Machine-learning estimates, not calculations

The Cd_Al-La_Al complex in α-Al2O3 was studied in ML-estimated HSE06 (remark: shallow levels aren't counted), where its ε(0/-1) referenced to the valence band edge equals 1.54 eV.

Within ML-HSE06, Ge on Si's site next to Te on Si's site in 4H-SiC in P63mc (remark: shallow levels aren't counted) is found to have a location of ε(+1/0) above the valence band edge of 2.33 eV.

Within surrogate HSE06, the nearest-neighbour configuration of Lu substituting for Zr and the Ga_Zr substitutional defect in monoclinic ZrO2 in P21/c (remark: shallow levels aren't counted) is found to have a 0/-2 level relative to the VBM of 1.37 eV.

Within estimated HSE06, interstitial F beside an As atom occupying an O site in monoclinic HfO2 (remark: shallow levels aren't counted) is found to have a E(+1/0) − E_VBM of 2.45 eV.

Within ML-HSE06, Se on Si's site next to interstitial Cr in silicon (remark: shallow levels aren't counted) is found to have a +1/0 level relative to the VBM of 1.03 eV.